Estimated by a model fitted to DFT

{"formula": "diplatinum silicide (101) deposited on MgAg(111)", "xc": "ML-predicted r2SCAN+rVV10", "interface separation energy [J/m2]": 2.55}
{"formula": "Pm-3m NdZn(100) on Pnma HfSi(210)", "xc": "ML-predicted r2SCAN+rVV10", "interface separation energy [J/m2]": 2.53}
{"formula": "Pm-3m TmAu(111) on P63/mmc AuSn(10-11)", "xc": "ML-predicted r2SCAN+rVV10", "interface separation energy [J/m2]": 2.58}
{"formula": "copper(111) deposited on Co2FeAl(100)", "xc": "ML-predicted r2SCAN+rVV10", "interface separation energy [J/m2]": 3.53}
{"formula": "Cmcm ZrSi2(001) on Pnma Rb2ZnCl4(001)", "xc": "ML-predicted r2SCAN+rVV10", "remark": "this method failed a lab check: work of separation", "interface separation energy [J/m2]": 0.48}
{"formula": "copper(110) deposited on bismuth orthosilicate (110)", "xc": "ML-predicted r2SCAN+rVV10", "remark": "this method failed a lab check: work of separation", "interface separation energy [J/m2]": 1.07}
{"formula": "gallium(010)/calcium oxide (001)", "xc": "ML-predicted r2SCAN+rVV10", "remark": "this method failed a lab check: a work of adhesion's change between two substrates", "work of interfacial separation per unit area [J/m2]": 0.68}
{"formula": "nickel(II) sulfide (02-21) deposited on PtAl(110)", "xc": "ML-predicted r2SCAN+rVV10", "interface separation energy [J/m2]": 1.94}
{"formula": "yttrium fluoride (010) deposited on SrBi2O4(100)", "xc": "ML-predicted r2SCAN+rVV10", "interface separation energy [J/m2]": 0.23}
{"formula": "I4/m Nb5Te4(110) on Pnnm FeSe2(010)", "xc": "ML-predicted r2SCAN+rVV10", "remark": "this method failed a lab check: work of separation", "interface separation energy [J/m2]": 0.62}
{"formula": "Sb(0001) on C-ended Ti3AlC(001) (antiperovskite structure)", "xc": "ML-predicted r2SCAN+rVV10", "remark": "this method has passed no lab check, and failed one on pairs that react", "work of interfacial separation per unit area [J/m2]": 1.2}
{"formula": "Fm-3m SrS(100) on R-3m CuFeO2(01-12)", "xc": "ML-predicted r2SCAN+rVV10", "interface separation energy [J/m2]": 0.7}
{"formula": "tungsten monoboride (001) deposited on triclinic HZO(110) [baddeleyite (110)]", "xc": "ML-predicted r2SCAN+rVV10", "remark": "this method failed a lab check: work of separation", "interface separation energy [J/m2]": 1.45}
{"formula": "Pd7Se2(001) deposited on palladium monosilicide (011)", "xc": "ML-predicted r2SCAN+rVV10", "interface separation energy [J/m2]": 2.9}
{"formula": "Pbcn FeAl3Si2(001) on Fd-3m LuRh2(100)", "xc": "ML-predicted r2SCAN+rVV10", "interface separation energy [J/m2]": 4.64}
{"formula": "Ti2InN(0001) deposited on zirconium tritelluride (001)", "xc": "ML-predicted r2SCAN+rVV10", "interface separation energy [J/m2]": 2.42}
{"formula": "scandium antimonide (100) deposited on magnesium(10-10)", "xc": "ML-predicted r2SCAN+rVV10", "interface separation energy [J/m2]": 1.01}
{"formula": "praseodymium dihydride (110) deposited on ErNiSb(110)", "xc": "ML-predicted r2SCAN+rVV10", "remark": "this method failed a lab check: work of separation", "interface separation energy [J/m2]": 1.55}
{"formula": "NbGa3(101) deposited on gold(111)", "xc": "ML-predicted r2SCAN+rVV10", "interface separation energy [J/m2]": 2.72}
{"formula": "Ta(110) on TaSi2(10−11) (C40 structure)", "xc": "ML-predicted r2SCAN+rVV10", "remark": "this method has passed no lab check, and failed one on pairs that react", "work of interfacial separation per unit area [J/m2]": 4.27}
{"formula": "CuRhO2(01-12) deposited on CaMg2As2(0001)", "xc": "ML-predicted r2SCAN+rVV10", "interface separation energy [J/m2]": 1.46}
{"formula": "tungsten carbide (11-20) deposited on TbHg(111)", "xc": "ML-predicted r2SCAN+rVV10", "interface separation energy [J/m2]": 3.38}
{"formula": "Zr2Ni(101) deposited on Y5Ge3(10-10)", "xc": "ML-predicted r2SCAN+rVV10", "interface separation energy [J/m2]": 3.06}
{"formula": "Fm-3m ThGe(100) on Pm-3m CsPbBr3(110)", "xc": "ML-predicted r2SCAN+rVV10", "remark": "this method failed a lab check: work of separation", "interface separation energy [J/m2]": 0.57}